Estimated by a model fitted to DFT

baddeleyite-type HfO2, N interstitial immediately neighbouring P on the Hf sublattice by ML-predicted HSE06 → binding energy of the complex formed via P_Hf(+1) + N_i(+1) → P_Hf–N_i(+2) 1.25 eV
silicon, one Cl atom in an interstitial position and substitutional Bi on the Si site on neighbouring sites by ML-estimated HSE06 (remark: shallow levels aren't counted) → location of ε(+2/0) above the valence band edge 0.61 eV